Machine-learning estimates, not calculations

Formula & Functional & Remark & Ideal work of separation (W$_{sep}$) [J m-2] \\
\hline
Fddd Sc$_2$Te$_3$(001) grown on Pn$\bar{3}$m Cu$_2$O(110) & ML-predicted r²SCAN+rVV10 & - & 1.44 \\
Pm$\bar{3}$m CuAu$_3$(100) grown on Fd$\bar{3}$m ZnCr$_2$O$_4$(100) & ML-predicted r²SCAN+rVV10 & this method failed a lab check: work of separation & 1.98 \\
Fm$\bar{3}$m NiSi$_2$(110) grown on Pmmn Cu$_3$Sn(100) & ML-predicted r²SCAN+rVV10 & - & 2.15 \\
P$\bar{6}$m2 WC(10$\bar{1}$0) grown on P6/mmm ThNi$_2$(10$\bar{1}$1) & ML-predicted r²SCAN+rVV10 & - & 4.26 \\
Cmcm VB(010) on Cmcm V2B3(111) & ML-predicted r²SCAN+rVV10 & - & 4.99 \\
Pm$\bar{3}$m ThTe(110) grown on C2/m CuAl(11$\bar{2}$) & ML-predicted r²SCAN+rVV10 & - & 1.82 \\
Fm$\bar{3}$m YP(100) grown on I4/mmm In(110) & ML-predicted r²SCAN+rVV10 & - & 0.81 \\
P4/mmm TiAl(001) grown on Fd$\bar{3}$m SrPd$_2$(111) & ML-predicted r²SCAN+rVV10 & - & 2.57 \\
C2/c SrGa4O7(100) on I4/mmm Ba3In2O6(001) & ML-predicted r²SCAN+rVV10 & - & 1.58 \\
P$\bar{3}$m1 MgO$_2$H$_2$(0001) grown on P4/nmm SnO(001) & ML-predicted r²SCAN+rVV10 & - & 0.18 \\
Pbam Ru$_5$Si$_3$(010) grown on Fm$\bar{3}$m Au(110) & ML-predicted r²SCAN+rVV10 & - & 3.1 \\
P4/mmm CuAu(101) grown on Pm$\bar{3}$m TmIn$_3$(100) & ML-predicted r²SCAN+rVV10 & - & 2.4 \\
P-6m2 WC(10-10) on Pnma MgB4(001) & ML-predicted r²SCAN+rVV10 & this method failed a lab check: work of separation & 3.46 \\
Pm$\bar{3}$m ZrIr$_3$(100) grown on I4$_1$/amd MoB(001) & ML-predicted r²SCAN+rVV10 & - & 5.57 \\
Pnma Ca$_2$Si(100) grown on R$\bar{3}$m SrCN$_2$(11$\bar{2}$0) & ML-predicted r²SCAN+rVV10 & - & 0.81 \\
Pnma NdScO$_3$(100) grown on Pnma SrHfO$_3$(001) & ML-predicted r²SCAN+rVV10 & - & 3.05 \\